Compound  Theory  Remark  Result
AlAsP (P content 93.75%)/InAlAs (In content 12.5%) heterojunction, strained to GaAs (110)  ML-HSE06 + spin-orbit coupling  this method failed a lab check  valence-band offset (AlAs0.0625P0.9375 minus In0.125Al0.875As) -0.48 eV
InGaAs (In content 56.25%)/In0.6875Al0.3125As0.6875P0.3125 heterojunction, strained to InP (001)  ML-HSE06 + spin-orbit coupling  this method failed a lab check  valence-band offset (In0.5625Ga0.4375As minus In0.6875Al0.3125As0.6875P0.3125) 0.27 eV
InAsP (P content 56.25%)/In0.1875Al0.0625Ga0.75As heterojunction, strained to InP (110)  ML-HSE06 + spin-orbit coupling  this method failed a lab check  valence-band offset (InAs0.4375P0.5625 minus In0.1875Al0.0625Ga0.75As) -0.19 eV
InAlP (In content 12.5%)/AlGaP (Al content 62.5%) heterojunction, strained to In0.125Al0.875P (001)  ML-HSE06 + spin-orbit coupling  this method failed a lab check  valence-band offset (In0.125Al0.875P minus Al0.625Ga0.375P) -0.18 eV
In0.1875Al0.8125As0.5625P0.4375/Zn0.875Mg0.125Se on GaAs(001)  ML-HSE06 + spin-orbit coupling  this method failed a lab check  valence-band offset (In0.1875Al0.8125As0.5625P0.4375 minus Zn0.875Mg0.125Se) 0.47 eV
InGaAs (In content 62.5%)/In0.3125Al0.6875As0.5625Sb0.4375 heterojunction, strained to AlP (001)  ML-HSE06 + spin-orbit coupling  this method failed a lab check  valence-band offset (In0.625Ga0.375As minus In0.3125Al0.6875As0.5625Sb0.4375) -0.24 eV
GaAs0.375P0.625/GaAs on AlAs(001)  ML-HSE06 + spin-orbit coupling  this method failed a lab check  valence-band offset (GaAs0.375P0.625 minus GaAs) -0.15 eV
Al0.75Ga0.25P0.8125Sb0.1875/Ge on Si(001)  ML-HSE06 + spin-orbit coupling  this method failed a lab check  valence-band offset (Al0.75Ga0.25P0.8125Sb0.1875 minus Ge) -1.05 eV
CdSeTe (Te content 50%)/InAsP (P content 25%) heterojunction, strained to In0.5Ga0.5Sb (110)  ML-HSE06 + spin-orbit coupling  this method failed a lab check  valence-band offset (CdSe0.5Te0.5 minus InAs0.75P0.25) -0.42 eV
CdSeTe (Te content 68.75%)/Hg0.3125Cd0.625Mg0.0625Se0.0625Te0.9375 heterojunction, strained to CdSe0.6875Te0.3125 (110)  ML-HSE06 + spin-orbit coupling  this method failed a lab check  valence-band offset (CdSe0.3125Te0.6875 minus Hg0.3125Cd0.625Mg0.0625Se0.0625Te0.9375) -0.32 eV
InAs/In0.25Al0.75As0.5Sb0.5 heterojunction, strained to Al0.25Ga0.75As (001)  ML-HSE06 + spin-orbit coupling  this method failed a lab check  valence-band offset (InAs minus In0.25Al0.75As0.5Sb0.5) -0.09 eV
GaAs/Cd0.25Mg0.75S0.9375Te0.0625 heterojunction, strained to GaAs (001)  ML-HSE06 + spin-orbit coupling  this method failed a lab check  valence-band offset (GaAs minus Cd0.25Mg0.75S0.9375Te0.0625) 1.59 eV
Al0.3125Ga0.6875As0.5625P0.4375/InAlAs (In content 18.75%) heterojunction, strained to GaAs (001)  ML-HSE06 + spin-orbit coupling  this method failed a lab check  valence-band offset (Al0.3125Ga0.6875As0.5625P0.4375 minus In0.1875Al0.8125As) 0.07 eV
AlAsSb (Sb content 87.5%)/In0.8125Al0.0625Ga0.125As heterojunction, strained to InP (001)  ML-HSE06 + spin-orbit coupling  this method failed a lab check  valence-band offset (AlAs0.125Sb0.875 minus In0.8125Al0.0625Ga0.125As) 0.31 eV
ZnMgSe (Zn content 93.75%)/AlGaAs (Al content 56.25%) heterojunction, strained to GaAs (001)  ML-HSE06 + spin-orbit coupling  this method failed a lab check  valence-band offset (Zn0.9375Mg0.0625Se minus Al0.5625Ga0.4375As) -0.71 eV
InGaAs (In content 56.25%)/Al0.125Ga0.875As0.9375Sb0.0625 heterojunction, strained to GaAs (001)  ML-HSE06 + spin-orbit coupling  this method failed a lab check  valence-band offset (In0.5625Ga0.4375As minus Al0.125Ga0.875As0.9375Sb0.0625) 0.16 eV
In0.75Al0.25As/In0.1875Al0.8125As on In0.875Al0.125As(001)  ML-HSE06 + spin-orbit coupling  this method failed a lab check  valence-band offset (In0.75Al0.25As minus In0.1875Al0.8125As) 0.09 eV
AlGaN (Al content 81.25%)/MgZnO (Mg content 12.5%) heterojunction, strained to Al0.5Ga0.5N (0001)  ML-HSE06 + spin-orbit coupling  this method failed a lab check  valence-band offset (Al0.8125Ga0.1875N minus Mg0.125Zn0.875O) -0.60 eV
Si0.75Ge0.15625Sn0.09375/Cd0.4375Mg0.5625S0.625Se0.375 on Si0.75Ge0.25(001)  ML-HSE06 + spin-orbit coupling  this method failed a lab check  valence-band offset (Si0.75Ge0.15625Sn0.09375 minus Cd0.4375Mg0.5625S0.625Se0.375) 1.71 eV
CdSe/In0.25Al0.75As0.875P0.125 heterojunction, strained to InP (001)  ML-HSE06 + spin-orbit coupling  this method failed a lab check  valence-band offset (CdSe minus In0.25Al0.75As0.875P0.125) -0.46 eV
InGaAs (In content 56.25%)/In0.9375Al0.0625As0.4375P0.5625 heterojunction, strained to InP (001)  ML-HSE06 + spin-orbit coupling  this method failed a lab check  valence-band offset (In0.5625Ga0.4375As minus In0.9375Al0.0625As0.4375P0.5625) 0.22 eV
InAs/In0.3125Al0.5625Ga0.125As0.4375Sb0.5625 on AlAs0.375Sb0.625(110)  ML-HSE06 + spin-orbit coupling  this method failed a lab check  valence-band offset (InAs minus In0.3125Al0.5625Ga0.125As0.4375Sb0.5625) -0.16 eV
In0.4375Ga0.5625As0.6875P0.3125/In0.4375Al0.4375Ga0.125As heterojunction, strained to GaAs (001)  ML-HSE06 + spin-orbit coupling  this method failed a lab check  valence-band offset (In0.4375Ga0.5625As0.6875P0.3125 minus In0.4375Al0.4375Ga0.125As) 0.07 eV
Si0.40625Ge0.53125Sn0.0625/SiGe (Ge content 90.625%) heterojunction, strained to Si0.5Ge0.5 (001)  ML-HSE06 + spin-orbit coupling  this method failed a lab check  valence-band offset (Si0.40625Ge0.53125Sn0.0625 minus Si0.09375Ge0.90625) -0.17 eV
InAlP (In content 75%)/Al0.5Ga0.5As0.375Sb0.625 heterojunction, strained to Al0.4375Ga0.5625As0.625Sb0.375 (110)  ML-HSE06 + spin-orbit coupling  this method failed a lab check  valence-band offset (In0.75Al0.25P minus Al0.5Ga0.5As0.375Sb0.625) -0.95 eV
In0.1875Ga0.8125As0.1875Sb0.8125/AlGaSb (Al content 50%) heterojunction, strained to GaSb (001)  ML-HSE06 + spin-orbit coupling  this method failed a lab check  valence-band offset (In0.1875Ga0.8125As0.1875Sb0.8125 minus Al0.5Ga0.5Sb) 0.17 eV
In0.875Ga0.125P/InAs0.6875P0.3125 on InP(110)  ML-HSE06 + spin-orbit coupling  this method failed a lab check  valence-band offset (In0.875Ga0.125P minus InAs0.6875P0.3125) -0.44 eV
AlGaP (Al content 93.75%)/In0.25Al0.25Ga0.5As0.9375Sb0.0625 heterojunction, strained to GaAs (110)  ML-HSE06 + spin-orbit coupling  this method failed a lab check  valence-band offset (Al0.9375Ga0.0625P minus In0.25Al0.25Ga0.5As0.9375Sb0.0625) -1.01 eV
GaAs/In0.375Al0.5Ga0.125As heterojunction, strained to InP (110)  ML-HSE06 + spin-orbit coupling  this method failed a lab check  valence-band offset (GaAs minus In0.375Al0.5Ga0.125As) 0.37 eV
InAlN (In content 31.25%)/AlGaN (Al content 87.5%) heterojunction, strained to In0.375Ga0.625N (0001)  ML-HSE06 + spin-orbit coupling  this method failed a lab check  valence-band offset (In0.3125Al0.6875N minus Al0.875Ga0.125N) 0.15 eV
SiGe (Ge content 71.875%)/SiSn (Sn content 12.5%) heterojunction, strained to Si0.25Ge0.75 (110)  ML-HSE06 + spin-orbit coupling  this method failed a lab check  valence-band offset (Si0.28125Ge0.71875 minus Si0.875Sn0.125) 0.22 eV
InGaAs (In content 75%)/Al0.625Ga0.375As0.6875Sb0.3125 heterojunction, strained to InP (001)  ML-HSE06 + spin-orbit coupling  this method failed a lab check  valence-band offset (In0.75Ga0.25As minus Al0.625Ga0.375As0.6875Sb0.3125) 0.02 eV